Estimated by a model fitted to DFT

Task: estimate the ML-HSE06 result for the Mn_Ga–Mn_i complex in GaN.
Answer: E_b for (Mn_Ga–Mn_i)⁻ formed from Mn_Ga⁻ + Mn_i⁰ (isolated defects minus complex) 0.98 eV

Task: estimate the surrogate HSE06 result for interstitial Cu next to interstitial H in monoclinic HfO2 (P21/c).
Answer: E_b for (Cu_i–H_i)³⁺ formed from Cu_i²⁺ + H_i⁺ (isolated defects minus complex) -0.32 eV

Q: What does ML-estimated HSE06 give for the Co_i–O_i complex in 2H-WSe2 (No. 194)?
A: The E_b for E_F = E_v + E_g/2 (isolated defects minus complex) is 0.24 eV.

Task: estimate the ML-predicted HSE06 result for a complex of a H interstitial and a vanadium interstitial in MgO.
Answer: E_b for neutral defects (isolated defects minus complex) 2.84 eV

Task: estimate the surrogate HSE06 result for N on O's site next to S on O's site in tetragonal SrTiO3 (I4/mcm).
Answer: E_b for Fermi level at the host's own trapped hole's level (isolated defects minus complex) -2.65 eV

Task: estimate the ML-HSE06 result for the Cl_O–In_Zn complex in ZnO.
Answer: E_b for (Cl_O–In_Zn)²⁺ formed from Cl_O⁺ + In_Zn⁺ (isolated defects minus complex) -0.79 eV

Q: What does ML-predicted HSE06 give for Na on C's site next to Sb on Si's site in 3C-SiC (F-43m)?
A: The E_b for E_F = E_v + E_g/2 (isolated defects minus complex) is 1.09 eV.

Task: estimate the ML-predicted HSE06 result for the Hf_In–Sb_In complex in bixbyite In2O3 (No. 206).
Answer: E_b for (Hf_In–Sb_In)³⁺ formed from Hf_In⁺ + Sb_In²⁺ (isolated defects minus complex) -0.63 eV

Q: What does estimated HSE06 give for F on O's site next to S on O's site in α-quartz GeO2 (P3121)?
A: The E_b for (F_O–S_O)³⁺ formed from F_O⁺ + S_O²⁺ (isolated defects minus complex) is -0.71 eV.

Task: estimate the surrogate HSE06 result for the P_N–Si_B complex in h-BN (No. 194).
Answer: E_b for (P_N–Si_B)⁰ formed from P_N⁰ + Si_B⁰ (isolated defects minus complex) 0.5 eV

Task: estimate the surrogate HSE06 result for Na on Al's site next to a vacancy of Al in wurtzite AlN (P63mc).
Answer: E_b for (Na_Al–v_Al)³⁻ formed from Na_Al²⁻ + v_Al⁻ (isolated defects minus complex) -0.45 eV

Task: estimate the surrogate HSE06 result for Zn on Ga's site next to interstitial Cu in zinc-blende GaAs (F-43m).
Answer: E_b for (Zn_Ga–Cu_i)⁰ formed from Zn_Ga⁻ + Cu_i⁺ (isolated defects minus complex) 0.51 eV

Q: What does estimated HSE06 give for Ga on Hf's site next to Zn on Hf's site in HfZrO4 (Pc) (an ordered alloy)?
A: The E_b for (Ga_Hf–Zn_Hf)⁵⁻ formed from Ga_Hf³⁻ + Zn_Hf²⁻ (isolated defects minus complex) is -0.48 eV.

Task: estimate the surrogate HSE06 result for the C_O–H_i complex in rutile TiO2 (No. 136).
Answer: E_b for (C_O–H_i)⁻ formed from C_O²⁻ + H_i⁺ (isolated defects minus complex) 0.66 eV

Q: What does estimated HSE06 give for Ga on C's site next to Sn on C's site in C (Fd-3m)?
A: The E_b for (Ga_C–Sn_C)⁺ formed from Ga_C⁺ + Sn_C⁰ (isolated defects minus complex) is 3.21 eV.

Q: What does ML-predicted HSE06 give for the Ca_Ga–Mo_Ga complex in β-Ga2O3?
A: The E_b for neutral defects (isolated defects minus complex) is 2.9 eV.

Q: What does surrogate HSE06 give for Cu on Hf's site next to Ni on Si's site in HfSiO4 (I41/amd)?
A: The E_b for (Cu_Hf–Ni_Si)²⁻ formed from Cu_Hf²⁻ + Ni_Si⁰ (isolated defects minus complex) is 0.96 eV.

Task: estimate the estimated HSE06 result for the Ag_Si–La_Si complex in Si.
Answer: E_b for neutral defects (isolated defects minus complex) 2.02 eV

Q: What does ML-estimated HSE06 give for the C_i–Cl_i complex in Ge?
A: The E_b for p-type limit, E_F = E_v (isolated defects minus complex) is 1.16 eV.

Q: What does surrogate HSE06 give for the F_As–Si_In complex in CuAu-I ordered InGaAs2 (No. 115) (atomically ordered alloy)?
A: The E_b for (F_As–Si_In)⁻ formed from F_As⁰ + Si_In⁺ + 2 e⁻ (isolated defects minus complex) is 0.71 eV.

Q: What does estimated HSE06 give for the Cu_i–H_i complex in sapphire (Al2O3)?
A: The E_b for (Cu_i–H_i)⁰ formed from Cu_i⁺ + H_i⁻ (isolated defects minus complex) is 1.27 eV.

Task: estimate the estimated HSE06 result for the Ti_Y–Cu_i complex in cubic Y2O3 (No. 206).
Answer: E_b for neutral defects (isolated defects minus complex) 1.07 eV

Task: estimate the ML-estimated HSE06 result for C on Zr's site next to F on O's site in monoclinic ZrO2 (P21/c).
Answer: E_b for (C_Zr–F_O)³⁻ formed from C_Zr⁴⁻ + F_O⁺ (isolated defects minus complex) 1.47 eV

Q: What does ML-HSE06 give for the Ge_Si–Li_i complex in low quartz (SiO2)?
A: The E_b for (Ge_Si–Li_i)⁻ formed from Ge_Si⁰ + Li_i⁻ (isolated defects minus complex) is 2.65 eV.